Rough figures, taken from calculations and perturbed at random

1. ZnTe in F-43m, Se substituting Te and migrating via a Te vacancy in charge state 0, zinc-blende: approximate r2SCAN energy barrier for diffusion (excluding formation) (in all three dimensions) 2.2 eV
2. zinc-blende GaSb, vacancy of Sb next to interstitial H: approximate HSE06 (remark: v_Sb–H_i(-1) can rearrange into a lower defect; v_Sb–H_i can rearrange into a lower defect) 0/-1 thermodynamic level below the CBM -0.01 eV
3. monoclinic HfO2 in P21/c, Sc on Hf's site next to interstitial F: approximate HSE06 (remark: Sc_Hf–F_i(0) can rearrange into a lower defect; the host may rearrange around Sc_Hf–F_i(0); the host may rearrange around Sc_Hf–F_i(-1); Sc_Hf–F_i can rearrange into a lower defect) transition level below conduction band (0/-1) 3.76 eV
4. rutile GeO2, Al on Ge's site: approximate HSE06 thermodynamic charge transition level (0/-1) from the valence band 0.2 eV
5. zinc-blende InP, 1NN complex of substitutional Cd on the In site with a single Se atom replacing P: approximate HSE06 binding energy, neutral complex from neutral partners 2.38 eV
6. C in Fd-3m, Be on C's site next to O on C's site: approximate HSE06 charge-conserving binding energy for Be_C(-1) + O_C(0) → Be_C–O_C(-1) 5.06 eV
7. wurtzite GaN, Fe on Ga's site next to interstitial Ga: approximate HSE06 (remark: Fe_Ga–Ga_i(+3) has rearranged away from the named sites; Fe_Ga–Ga_i(+2) has rearranged away from the named sites) ε(+3/+2) − E_V 0.25 eV
8. 3C-SiC in F-43m, extra, interstitial H atom beside a missing C atom: approximate HSE06 binding energy in the neutral charge state 2.96 eV
9. WS2, C in interstitial configuration with charge 0, bulk 2H: approximate r2SCAN long-range migration barrier (within the (0 0 1) plane) 2.39 eV
10. bixbyite Y2O3, F at a site normally held by O and Ca at a site normally held by Y side by side: approximate HSE06 (remark: a level of Ca_Y–F_O(-1) may be missing) transition level above valence band (-1/-2) 5.65 eV
11. InGaAs2, vacancy-assisted Sb on As sites (with V_As) with charge +1, ordered zinc-blende: approximate r2SCAN migration barrier (in all three dimensions) 2.86 eV
12. ZnSe in F-43m, migration of interstitial Cu, zinc-blende, charge +1: approximate r2SCAN migration enthalpy (in all three dimensions) 0.13 eV
13. hafnon, HfSiO4, complex of F substituting for O and a Hf vacancy: approximate HSE06 (remark: F_O–v_Hf(-5) has rearranged away from the named sites; the host may rearrange around F_O–v_Hf(-5); F_O–v_Hf(-5) may not be converged; the host may rearrange around F_O(-1); v_Hf(-4) may not be converged) binding energy with the Fermi level at the conduction band's bottom -0.62 eV
14. α-quartz SiO2, B_Si-C_Si complex: approximate HSE06 0/-1 thermodynamic level below the CBM 5 eV
15. YOF in R-3m, interstitially diffusing C carrying total charge -2, rhombohedral: approximate r2SCAN (remark: At the highest saddle the closed shell isn't the lowest electronic state) activation energy for migration (within the (0 0 1) plane) 2.48 eV
16. Hf0.5Zr0.5O2 in hafnia's polar orthorhombic form, with Hf and Zr in alternate (001) planes, Sc on Hf's site next to Si on Hf's site: approximate HSE06 (remark: some electrons of Sc_Hf–Si_Hf(-3) may be the host's own; some electrons of Si_Hf(-2) may be the host's own) Fermi-level-dependent binding energy at the conduction band's bottom 0.17 eV
17. β-Ga2O3, C substituting for O adjacent to the H interstitial: approximate HSE06 (remark: C_O–H_i(+5) may not be converged; the host may rearrange around C_O–H_i(+5)) ε(+5/+3) above the valence band maximum 1.57 eV
18. wurtzite AlN, complex of one Si atom in place of a host Al atom and the Si_Al substitutional defect at nearest-neighbour separation: approximate HSE06 Fermi-level-dependent binding energy at the conduction band's bottom 0.65 eV
19. corundum (Al2O3), first-neighbour pair formed by one F atom in place of a host O atom and one C atom in place of a host O atom: approximate HSE06 +1/0 thermodynamic level (from VBM) 2.58 eV
20. rhombohedral LaAlO3 in R-3c, O vacancy and substitutional Hf on the Al site on neighbouring sites: approximate HSE06 fixed-charge binding energy (q = -1) 0.66 eV
21. baddeleyite (ZrO2), Mg on Zr's site next to Nb on Zr's site: approximate HSE06 (remark: the host may rearrange around Mg_Zr–Nb_Zr(+2); the host may rearrange around Mg_Zr–Nb_Zr(+1)) transition level above valence band (+2/+1) 0.51 eV
22. InGaZnO4 in P2/m, interstitial H beside F replacing an O atom, an ordered alloy: approximate HSE06 complex binding energy with E_F at the valence band's top -0.15 eV
23. beta-Si3N4, N vacancy and an interstitial H atom side by side: approximate HSE06 (remark: the host may rearrange around v_N–H_i(0)) transition level above valence band (0/-2) 4.51 eV
24. Mo in Im-3m, Mo-site Si with an adjacent Mo vacancy, bcc: approximate r2SCAN migration barrier (in all three dimensions) 1.05 eV
25. MoS2, Cl atom at an interstitial site with charge -1, bulk 2H: approximate HSE06 (remark: r2SCAN's barrier changed by -0.26 eV from the smaller supercell to the larger, so it may not be converged in the cell's size) long-range migration barrier (within the (0 0 1) plane) 1.03 eV
26. ZB GaAs, In on Ga's site next to a vacancy of As: approximate HSE06 (remark: v_As can rearrange into a lower defect) complex binding energy with E_F at mid-gap 0.63 eV
27. silicon, Pt_Si-Si_i complex: approximate HSE06 (remark: Pt_Si–Si_i(+1) has rearranged away from the named sites) association energy for Pt_Si(0) + Si_i(+1) → Pt_Si–Si_i(+1) 3.49 eV
28. rutile SnO2, nearest-neighbour configuration of substitutional N on the O site and the N_O substitutional defect: approximate HSE06 ε(0/-1) − E_V 2.56 eV
29. h-BN in P63/mmc, vacancy left by a missing B atom immediately neighbouring the Si_B substitutional defect: approximate HSE06 (remark: v_B can rearrange into a lower defect) binding energy for all-neutral constituents 4.32 eV
30. hexagonal La2O3 in P-3m1, complex of an Al atom occupying a La site and Hf at a La site: approximate HSE06 +1/-1 ionization level above the VBM 4.64 eV
31. zinc-blende BAs, interstitial Mo atoms in charge state 0: approximate r2SCAN (remark: In r2SCAN the search met a form with two or more host atoms on other elements' sites, 2.7 eV under the path's top) migration energy (in all three dimensions) 3.44 eV
32. LiTaO3 in R3c, interstitially diffusing Ru with charge +4, rhombohedral, unpaired electrons: 2: approximate r2SCAN (remark: In r2SCAN the search met a form with two or more host atoms on other elements' sites, 1.9 eV under the path's top) rate-limiting migration barrier (in all three dimensions) 3.16 eV